# Surrogate-model predictions for materials that may not exist (not simulated directly)

When Ti2Cr3Ge (P6_3/mmc, No. 194) is calculated with ML-r²SCAN, the predicted VBM–CBM gap is 0.00 eV.